1. amorphous Sn35Zn35Ge30 oxide: ML-r2SCAN+rVV10 (remark: a learned potential made the glass) E 98 GPa
2. Zn39Sb26Te35 glass: ML-r2SCAN+rVV10 (remark: a learned potential made the glass) E 37.9 GPa
3. amorphous Si47Mg44Y9 oxide: ML-r2SCAN+rVV10 (remark: a learned potential made the glass) E 98 GPa
4. amorphous Ge50Se28Te22: ML-r2SCAN+rVV10 (remark: a learned potential made the glass) E 29.9 GPa
5. 29In2O3-43.9TiO2-27.1SiO2 glass (mol%): ML-r2SCAN+rVV10 (remark: a learned potential made the glass) E 101 GPa
6. C28Si43N21Cu8 glass (2.088 g/cm3): ML-r2SCAN+rVV10 (remark: a learned potential made the glass) E 134 GPa
7. amorphous Hf67Ti27Al6 oxide: ML-r2SCAN+rVV10 (remark: a learned potential made the glass) E 144 GPa
8. Ge14As10Sb8Te68 glass: ML-r2SCAN+rVV10 (remark: a learned potential made the glass) E 20.1 GPa
9. 62.4ZnO-12.7Ga2O3-22SnO2-2.9P2O5 glass (mol%): ML-r2SCAN+rVV10 (remark: a learned potential made the glass) E 103 GPa
10. amorphous Hf51Al26Ti12Sr11 oxide: ML-r2SCAN+rVV10 (remark: a learned potential made the glass) E 129 GPa
11. 40.8In2O3-59.2MgO glass (mol%): ML-r2SCAN+rVV10 (remark: a learned potential made the glass) E 116 GPa
12. Si0.76Ta0.24O1.568N0.368 glass: ML-r2SCAN+rVV10 (remark: a learned potential made the glass) E 90 GPa
13. Si0.76Zr0.19Ca0.05O1.165N0.523 glass: ML-r2SCAN+rVV10 (remark: a learned potential made the glass) E 113 GPa
14. 98HfO2-2Al2O3 glass (mol%): ML-r2SCAN+rVV10 (remark: a learned potential made the glass) E 153 GPa
15. amorphous Si67N29C4 at 2.512 g/cm³: ML-r2SCAN+rVV10 (remark: a learned potential made the glass) E 157 GPa
16. Te0.61Zr0.22Hf0.17O1.66N0.226 glass: ML-r2SCAN+rVV10 (remark: a learned potential made the glass) E 67 GPa
17. Si0.59Ti0.41O1.195N0.537 glass: ML-r2SCAN+rVV10 (remark: a learned potential made the glass) E 120 GPa
18. Bi11Se73Ba16 glass: ML-r2SCAN+rVV10 (remark: a learned potential made the glass) E 19.7 GPa
19. Si0.43Ca0.35B0.14Al0.08O0.786N0.503 glass: ML-r2SCAN+rVV10 (remark: a learned potential made the glass) E 96 GPa
20. 55SnO2-23ZnO-22GeO2 glass (mol%): ML-r2SCAN+rVV10 (remark: a learned potential made the glass) E 109 GPa
21. 80HfO2-15BaO-5SiO2 glass (mol%): ML-r2SCAN+rVV10 (remark: a learned potential made the glass) E 114 GPa
22. amorphous Sn71In18Zn11 oxide: ML-r2SCAN+rVV10 (remark: a learned potential made the glass) E 123 GPa
23. amorphous Fe12Sn7Te81: ML-r2SCAN+rVV10 (remark: a learned potential made the glass) E 22.1 GPa
24. 58.3SiO2-14.3Al2O3-27.4MgO glass (mol%): ML-r2SCAN+rVV10 (remark: a learned potential made the glass) E 92 GPa